Output of a DFT surrogate (not simulated directly):

Formula  Symmetry  Method  Refractive index at long wavelengths
LaN₂Y  #18  ML-r²SCAN shifted to the HSE06 gap  2.7
In₆SeSi₃Te₂  #33  ML-r²SCAN shifted to the HSE06 gap  3.4
CrKLi₄P₂Se₉  #81  ML-r²SCAN shifted to the HSE06 gap  2.3
K₂P₂S₆  #71  ML-r²SCAN+rVV10 shifted to the HSE06 gap  2.1
Cl₁₈Cs₂K₄Mn₃Pb₃  #146  ML-r²SCAN+U shifted to the HSE06 gap  1.8
S₃SeSnZr  #31  ML-r²SCAN+rVV10 shifted to the HSE06 gap  2.9
AgCd2GaSe4  I-42m  ML-r²SCAN+rVV10 shifted to the HSE06 gap  2.6
Ce₂F₅I  #6  ML-r²SCAN+U shifted to the HSE06 gap  1.7
FrGaSe₂  #61  ML-r²SCAN+rVV10 shifted to the HSE06 gap  2.2
Cs₂GeH₆  #186  ML-r²SCAN shifted to the HSE06 gap  1.7
As₂FrO₇V  #14  ML-r²SCAN+U shifted to the HSE06 gap  1.8
Li3U3Ge2O13  P-62c  ML-r²SCAN+U shifted to the HSE06 gap  1.9
Na2GeBr2Cl4  I4/mmm  ML-r²SCAN+rVV10 shifted to the HSE06 gap  1.8
LiOSSb  #57  ML-r²SCAN shifted to the HSE06 gap  2.5
C₂₁H₁₆O  #2  ML-r²SCAN+rVV10 shifted to the HSE06 gap  1.9
CoO₆Pb₃Sc  #167  ML-r²SCAN+U shifted to the HSE06 gap  2.5
Sc2GaTe2BrCl4  C2/c  ML-r²SCAN shifted to the HSE06 gap+SOC  2.3
BaCs₃H₁₁  #194  ML-r²SCAN shifted to the HSE06 gap  1.7
Ag₃BiTe₃  #148  ML-r²SCAN+rVV10 shifted to the HSE06 gap  4.4
CdF₅V  #8  ML-r²SCAN+U shifted to the HSE06 gap  1.51
AlAs₃O₉  #9  ML-r²SCAN+U shifted to the HSE06 gap  1.7
ErFS  #129  ML-r²SCAN shifted to the HSE06 gap  2.3
F₆Li₂RbV  #1  ML-r²SCAN+U shifted to the HSE06 gap  1.44
K2SrMgF6  R-3  ML-r²SCAN+rVV10 shifted to the HSE06 gap  1.41